Machine-learning estimates, not calculations

With surrogate HSE06, we obtain for the nearest-neighbour configuration of P on the S sublattice and the Ca-on-Zn substitution in zinc-blende ZnS (F-43m) a pair binding energy (Ca_Zn(0) + P_S(+1) → Ca_Zn–P_S(+1)) of 0.26 eV. Calculations on the Te_O-V_Zr pair in monoclinic ZrO2 (P21/c) with surrogate HSE06 yield a binding energy (positive if they attract) (Te_O(0) + v_Zr(-4) → Te_O–v_Zr(-4)) of 2.19 eV. With surrogate HSE06, we obtain for a vacancy left by a missing O atom directly beside Mo at a site normally held by Ti in anatase TiO2 an energy gain upon Mo_Ti(0) + v_O(+2) → Mo_Ti–v_O(+2) of 0.15 eV. With ML-predicted HSE06, we obtain for substitutional N on the Ge site immediately neighbouring P substituting for Ge in zinc-blende SiGe (an ordered alloy) a fixed-charge binding energy for N_Ge(+1) + P_Ge(+1) → N_Ge–P_Ge(+2) of -0.21 eV. With estimated HSE06, we obtain for Fe at an Al site next to Hf on the Al site in wurtzite AlN a binding energy of the -2 complex of 0.57 eV. Calculations on N on As's site next to interstitial N in c-BAs with surrogate HSE06 yield a binding energy of the pair in charge state -1 of 1.51 eV. With ML-estimated HSE06, we obtain for the Re_Ga-Zn_Ga complex in crystalline InGaZnO4, with Ga and Zn ordered in rows a binding energy (positive if they attract) (Re_Ga(+3) + Zn_Ga(-1) → Re_Ga–Zn_Ga(+2)) of 1.19 eV. With ML-estimated HSE06, we obtain for Y on Al's site next to interstitial H in α-Al2O3 a binding energy with pair and constituents neutral of 0.13 eV. With estimated HSE06, we obtain for titanium on the magnesium site beside beryllium substituting for magnesium in rock-salt MgO a pair binding energy at total charge 0 of 0.44 eV. Calculations on the nearest-neighbour pair of Ge at a site normally held by Si and the S_C substitutional defect in 3C-SiC with estimated HSE06 yield an association energy for Ge_Si(0) + S_C(+2) → Ge_Si–S_C(+2) of -0.09 eV. With ML-estimated HSE06, we obtain for Fe on Hf's site next to La on Hf's site in monoclinic HfO2 a binding energy associated with Fe_Hf(+1) + La_Hf(-1) → Fe_Hf–La_Hf(0) of 0.84 eV. With ML-HSE06, we obtain for a nearest-neighbor pair of a Na_i interstitial and N at a Si site in diamond cubic Si (Fd-3m) a reaction energy gain for N_Si(-1) + Na_i(+1) → N_Si–Na_i(0) of 1.16 eV. Calculations on the F_O-Ga_O pair in tetragonal SrTiO3 (I4/mcm) with ML-HSE06 yield a binding energy associated with F_O(+1) + Ga_O(+5) → F_O–Ga_O(+6) of -0.05 eV. With ML-HSE06, we obtain for the C_O-Mo_Ga pair in β-Ga2O3 a binding energy (positive if they attract) (Fermi level at the conduction band's bottom) of 0.88 eV. With ML-estimated HSE06, we obtain for the Be_W-Fe_W complex in bulk 2H-WSe2 a neutral-state association energy of 0.46 eV. Calculations on the I_O-Lu_La pair in rhombohedral LaAlO3 with ML-predicted HSE06 yield an association energy for I_O(+3) + Lu_La(0) → I_O–Lu_La(+3) of 0.46 eV. Calculations on S at a Ge site beside a Mg_Ge substitution in diamond-cubic Ge (Fd-3m) with ML-estimated HSE06 yield a complex binding energy for total charge 0 of 1.97 eV. Calculations on Ca on the B site next to S at a N site in h-BN with estimated HSE06 yield a binding energy for all-neutral constituents of 4.75 eV. With ML-predicted HSE06, we obtain for Zr on Ga's site next to interstitial Ga in wurtzite GaN (P63mc) a Fermi-level-dependent binding energy at mid-gap of -0.83 eV. With ML-predicted HSE06, we obtain for a complex of S substituting for O and interstitial Cu in alpha-quartz GeO2 a stabilization energy of the pair in S_O(+1) + Cu_i(+1) → S_O–Cu_i(+2) of 0.03 eV. With ML-estimated HSE06, we obtain for the nearest-neighbour pair of one Nb atom in place of a host Si atom and P occupying one Si site in β-Si3N4 an energy released by the reaction Nb_Si(-1) + P_Si(+1) → Nb_Si–P_Si(0) of 1.32 eV. With ML-predicted HSE06, we obtain for a complex of Cu in place of one In atom and a Li_i interstitial in zinc-blende InP a binding energy (positive if they attract) (between neutral defects) of 1.69 eV. Calculations on N on O's site next to interstitial F in cubic Y2O3 with estimated HSE06 yield a fixed-charge binding energy (q = +1) of 1.67 eV. With estimated HSE06, we obtain for a Co_i interstitial beside Y at a Sc site in bixbyite Sc2O3 a binding energy (positive if they attract) (between neutral defects) of 0.24 eV. With surrogate HSE06, we obtain for Ca at a Si site beside As in place of one Si atom in α-quartz SiO2 a binding energy (positive if they attract) (As_Si(-1) + Ca_Si(-2) → As_Si–Ca_Si(-3)) of -1.19 eV. With estimated HSE06, we obtain for a nearest-neighbor pair of In at a C site and Al at a C site in diamond a E_B (neutral) of 3.93 eV. Calculations on a Ta_Zn substitution beside substitutional In on the Zn sublattice in zincite (ZnO) with ML-predicted HSE06 yield a binding energy of the neutral pair of -0.4 eV. Calculations on a Ba_Ca substitution paired with C in place of one Ca atom in fluorite CaF2 with ML-estimated HSE06 yield a binding energy (positive if they attract) (Ba_Ca(0) + C_Ca(+2) → Ba_Ca–C_Ca(+2)) of 0.57 eV. With ML-HSE06, we obtain for a complex of silicon on the arsenic site and a N_i interstitial in zinc-blende GaAs an energy released by the reaction Si_As(-1) + N_i(+1) → Si_As–N_i(0) of 1.05 eV. Calculations on a K atom at an interstitial site paired with a Mn_i interstitial in bulk 2H-MoS2 with estimated HSE06 yield a binding energy for E_F pinned at mid-gap of -0.37 eV. With surrogate HSE06, we obtain for Mg in place of one Zr atom paired with Si substituting for Hf in HfZrO4 (Pc) (an ordered alloy) a complex binding energy for total charge +1 of 1.16 eV. Calculations on W substituting for Si and substitutional C on the N site side by side in sinoite (Si2N2O) with ML-estimated HSE06 yield a binding energy (attraction positive) for C_N(-1) + W_Si(-2) → C_N–W_Si(-3) of -1.31 eV.